Estimated by a model fitted to DFT

compound  theory  remark  result
δ-Ni2Si(100)/orthorhombic Sr3As4(010)  ML-estimated r²SCAN+rVV10  this method failed a lab check: work of separation  ideal work of separation (W_sep) 1.73 J/m^2
orthorhombic Nb2B3(010)/tetragonal NbTe4(110)  ML-estimated r²SCAN+rVV10  -  ideal work of separation (W_sep) 2.38 J/m^2
monoclinic MoO2(10-1)/hexagonal NbN(10-10)  ML-estimated r²SCAN+rVV10  -  ideal work of separation (W_sep) 1.64 J/m^2
C15 MgCu2(111)/trigonal La2O2S(0001)  ML-estimated r²SCAN+rVV10  this method failed a lab check: work of separation  ideal work of separation (W_sep) 1.06 J/m^2
orthorhombic SnS(100)/hexagonal AcCl3(10-10)  ML-estimated r²SCAN+rVV10  -  ideal work of separation (W_sep) 0.21 J/m^2
Fd-3m Ge(100) on P-4m2 Si3Ge(210) [diamond structure (310)]  ML-estimated r²SCAN+rVV10  -  ideal work of separation (W_sep) 1.87 J/m^2
Fd-3m LiZn(111) on P63/mmc WSe2(0001)  ML-estimated r²SCAN+rVV10  this method failed a lab check: work of separation  ideal work of separation (W_sep) 0.62 J/m^2
orthorhombic BaI2(100)/cubic ZnS(100)  ML-estimated r²SCAN+rVV10  -  ideal work of separation (W_sep) 0.91 J/m^2
trigonal GeO2(10-11)/cubic CdSe(110)  ML-estimated r²SCAN+rVV10  -  ideal work of separation (W_sep) 0.76 J/m^2
hexagonal MoC(10-10)/defect chalcopyrite ZnAl2Se4(001)  ML-estimated r²SCAN+rVV10  this method failed a lab check: work of separation  ideal work of separation (W_sep) 0.96 J/m^2
Au(111) deposited on K2NiF4-structured Sr2TiO4(001)  ML-estimated r²SCAN+rVV10  this method failed a lab check: a work of adhesion's change between two substrates  separation work 0.81 J/m^2
hexagonal Ru(0001)/orthorhombic CsO(011)  ML-estimated r²SCAN+rVV10  this method failed a lab check: work of separation  ideal work of separation (W_sep) 0.61 J/m^2
hexagonal LaGa2(10-11)/cubic BeSe(110)  ML-estimated r²SCAN+rVV10  this method failed a lab check: work of separation  ideal work of separation (W_sep) 0.82 J/m^2
Nb(110) deposited on FeSi-structured RhSi(001)  ML-estimated r²SCAN+rVV10  this method has passed no lab check, and failed one on pairs that react  separation work 3.86 J/m^2
α-Li3N(10-10)/rhombohedral RbDyO2(10-14)  ML-estimated r²SCAN+rVV10  -  ideal work of separation (W_sep) 1.18 J/m^2
Fd-3m NdMg2(110) on R-3m B(11-20)  ML-estimated r²SCAN+rVV10  this method failed a lab check: work of separation  ideal work of separation (W_sep) 3.31 J/m^2
hexagonal Ti2InN(10-10)/orthorhombic LaOS(110)  ML-estimated r²SCAN+rVV10  this method failed a lab check: work of separation  ideal work of separation (W_sep) 1.14 J/m^2
Pm-3m PaIr3(110) on I4/mmm Pt2Si(101)  ML-estimated r²SCAN+rVV10  -  ideal work of separation (W_sep) 3.45 J/m^2
orthorhombic NaAlF4(010)/rhombohedral LaAlO3(01-12)  ML-estimated r²SCAN+rVV10  -  ideal work of separation (W_sep) 0.88 J/m^2
Al(001) deposited on zircon-structured YPO4(100)  ML-estimated r²SCAN+rVV10  this method failed a lab check: a work of adhesion's change between two substrates  separation work 0.77 J/m^2
η′-Cu6Sn5(001)/orthorhombic TaVO5(100)  ML-estimated r²SCAN+rVV10  this method failed a lab check: work of separation  ideal work of separation (W_sep) 0.55 J/m^2
bcc Li(100)/tetragonal Nb5Te4(110)  ML-estimated r²SCAN+rVV10  -  ideal work of separation (W_sep) 1.1 J/m^2
Al(111) on N-ended MoN(11−20) (δ-MoN structure)  ML-estimated r²SCAN+rVV10  this method has passed no lab check, and failed one on pairs that react  separation work 2.02 J/m^2
cubic ScPt3(110)/cubic ZrIr3(111)  ML-estimated r²SCAN+rVV10  -  ideal work of separation (W_sep) 4.29 J/m^2
face-centered cubic Ag(100)/tetragonal CuAl2(110)  ML-estimated r²SCAN+rVV10  -  ideal work of separation (W_sep) 2.11 J/m^2
P-3m1 Ni2In3(0001) on Pnma SnS(100)  ML-estimated r²SCAN+rVV10  this method failed a lab check: work of separation  ideal work of separation (W_sep) 0.73 J/m^2
cubic BaF2(110)/tetragonal MgH2(110)  ML-estimated r²SCAN+rVV10  -  ideal work of separation (W_sep) 0.68 J/m^2
P63/mmc NiSb(10-10) on Fm-3m YP(100)  ML-estimated r²SCAN+rVV10  -  ideal work of separation (W_sep) 0.79 J/m^2
V(110) deposited on TiSi2(001) (C54 type)  ML-estimated r²SCAN+rVV10  this method has passed no lab check, and failed one on pairs that react  separation work 4.94 J/m^2
Imm2 Cu2GeTe3(010) on I-42m Ag2BaGeS4(110)  ML-estimated r²SCAN+rVV10  this method failed a lab check: work of separation  ideal work of separation (W_sep) 0.61 J/m^2
Ccce AuSn4(001) on I4/mcm Ni2B(101)  ML-estimated r²SCAN+rVV10  -  ideal work of separation (W_sep) 2.48 J/m^2
Pnma P2O5(100) on Fm-3m Rb2PtCl6(110)  ML-estimated r²SCAN+rVV10  -  ideal work of separation (W_sep) 0.17 J/m^2